At the ML-r2SCAN+rVV10 level, BeMg3Te4 [I-42m, No. 121] (remark: without LO-TO splitting) shows a highest zone-center phonon of 391 cm⁻¹.
At the ML-DFT-r2SCAN level, spinel zinc aluminum selenide (remark: without LO-TO splitting) shows a highest zone-center phonon of 361 cm⁻¹.
According to ML-DFT-r2SCAN, LiScTe2 [R-3m, No. 166] (remark: without LO-TO splitting) has a highest zone-center phonon of 273 cm⁻¹.
At the ML-DFT-r2SCAN level, LaCu9Si5Rh3 [P6/mmm, No. 191] (remark: without LO-TO splitting) shows a highest zone-center phonon of 379 cm⁻¹.
At the ML-DFT-r2SCAN level, CdZn2Te3 [Cc, No. 9] (remark: without LO-TO splitting) shows a highest zone-center phonon of 184 cm⁻¹.
According to ML-DFT-r2SCAN, Ba3YRuO6 [R-3c, No. 167] (remark: without LO-TO splitting) has a highest zone-center phonon of 561 cm⁻¹.
According to ML-DFT-r2SCAN, PtMg3 [Pnma] (remark: without LO-TO splitting) has a highest zone-center phonon of 321 cm⁻¹.
According to ML-DFT-r2SCAN, ZnSn(BO3)2 [R-3, No. 148] (remark: without LO-TO splitting) has a highest zone-center phonon of 1245 cm⁻¹.
According to ML-DFT-r2SCAN, Zr8C5N3 [R-3m, No. 166] (remark: without LO-TO splitting) has a highest zone-center phonon of 653 cm⁻¹.
At the ML-r2SCANh level, LaHO2 [R-3m, No. 166] (remark: without LO-TO splitting) shows a highest zone-center phonon of 2926 cm⁻¹.
According to ML-DFT-r2SCAN, Ba5Si8O21 [I-42d, No. 122] (remark: without LO-TO splitting) has a highest zone-center phonon of 1118 cm⁻¹.
At the ML-DFT-r2SCAN level, Bi2ZnSe4 [Pnma, No. 62] (remark: without LO-TO splitting) shows a highest zone-center phonon of 218 cm⁻¹.
According to ML-DFT-r2SCAN, MgAsGeF [P4/nmm, No. 129] (remark: without LO-TO splitting) has a highest zone-center phonon of 354 cm⁻¹.
At the ML-r2SCAN+rVV10 level, La4N2Te3 [Pnma, No. 62] (remark: without LO-TO splitting) shows a highest zone-center phonon of 551 cm⁻¹.
At the ML-DFT-r2SCAN level, radium dibromide [Fm-3m, No. 225] (remark: without LO-TO splitting) shows a highest zone-center phonon of 107 cm⁻¹.
At the ML-PBEsol+U level, Ba3CaRu2O9 [P-3m1, No. 164] (remark: without LO-TO splitting) shows a highest zone-center phonon of 757 cm⁻¹.
According to ML-r2SCAN+rVV10, GaNdS3 [Pnma] (remark: without LO-TO splitting) has a highest zone-center phonon of 382 cm⁻¹.
According to ML-r2SCAN+U, CaNiMo3O8 [P3221, No. 154] (remark: without LO-TO splitting) has a highest zone-center phonon of 732 cm⁻¹.
According to ML-DFT-r2SCAN, Zn3Se2S [Cc, No. 9] (remark: without LO-TO splitting) has a highest zone-center phonon of 304 cm⁻¹.
According to ML-DFT-HSE06, BaAlO3 [P21/c, No. 14] (remark: without LO-TO splitting) has a highest zone-center phonon of 986 cm⁻¹.
According to ML-DFT-r2SCAN, KNaTa2O6 [P4/mmm] (remark: without LO-TO splitting) has a highest zone-center phonon of 833 cm⁻¹.
According to ML-DFT-r2SCAN, sodium technetate(VII) [I41/a, No. 88] (remark: without LO-TO splitting) has a highest zone-center phonon of 963 cm⁻¹.
At the ML-DFT-r2SCAN level, RaTiO3 [Pm-3m, No. 221] (remark: without LO-TO splitting) shows a highest zone-center phonon of 423 cm⁻¹.
At the ML-DFT-r2SCAN level, Zn26GeS27 [F-43m, No. 216] (remark: without LO-TO splitting) shows a highest zone-center phonon of 338 cm⁻¹.
According to ML-DFT-r2SCAN, Co4AlB4 [Immm] (remark: without LO-TO splitting) has a highest zone-center phonon of 835 cm⁻¹.
According to ML-DFT-r2SCAN, LiLuF4 [P4/nbm] (remark: without LO-TO splitting) has a highest zone-center phonon of 528 cm⁻¹.
According to ML-r2SCANh, InSi2AgGe2As6 [P-1, No. 2] (remark: without LO-TO splitting) has a highest zone-center phonon of 431 cm⁻¹.
According to ML-DFT-r2SCAN, Ga2Al4O7 [P-3] (remark: without LO-TO splitting) has a highest zone-center phonon of 906 cm⁻¹.
According to ML-r2SCANh, Ba6SnMo4Se6O34 [P-1, No. 2] (remark: without LO-TO splitting) has a highest zone-center phonon of 946 cm⁻¹.
At the ML-r2SCAN+U level, Mg2FeO3 [P2/c, No. 13] (remark: without LO-TO splitting) shows a highest zone-center phonon of 587 cm⁻¹.
According to ML-DFT-r2SCAN, Gd7BiP8Se7S [R3, No. 146] (remark: without LO-TO splitting) has a highest zone-center phonon of 398 cm⁻¹.
According to ML-DFT-r2SCAN, TaBSe2 [C2/m, No. 12] (remark: without LO-TO splitting) has a highest zone-center phonon of 907 cm⁻¹.